Estimates from a network trained on simulations for known or invented materials (not calculations)

Task: estimate the ML-r2SCAN+U result for SrMnCO6 (space group P312).
Answer: largest magnetic moment from the spin density integrated over an atomic sphere 2.51 μ_B

Task: estimate the ML-r2SCAN+U result for SrLi7CuO5 (space group Cmmm).
Answer: largest magnetic moment from the spin density integrated over an atomic sphere 0.85 μ_B

Task: estimate the ML-r²SCAN result for ScZr2Mn9 (space group P1).
Answer: largest magnetic moment from the spin density integrated over an atomic sphere 3.62 μ_B

Q: What does ML-r2SCAN+U give for K6Ga10Co2Cl6F25 (space group Cc)?
A: The largest magnetic moment from the spin density integrated over an atomic sphere is 2.58 μ_B.

Task: estimate the ML-r²SCAN result for CrAs (space group P42/mnm).
Answer: largest magnetic moment from the spin density integrated over an atomic sphere 2.97 μ_B

Q: What does ML-r²SCAN give for La2Ta12MoOs8C13 (space group P42/mnm)?
A: The largest magnetic moment from the spin density integrated over an atomic sphere is 0.33 μ_B.

Task: estimate the ML-r²SCAN result for Sr2MnRh4Ge3 (space group P-4m2).
Answer: largest magnetic moment from the spin density integrated over an atomic sphere 3.89 μ_B

Task: estimate the ML-r²SCAN result for Fr2KCrH6 (space group P-3m1).
Answer: largest magnetic moment from the spin density integrated over an atomic sphere 2.19 μ_B